1. La2Ni3 on AlN(000-1): ML-r2SCAN with HSE06 band edges (remark: this method failed a lab check) n-type SBH 2.7 eV
2. diamond (110)/copper monotelluride interface: ML-r2SCAN with HSE06 band edges (remark: this method failed a lab check) n-type SBH 3.8 eV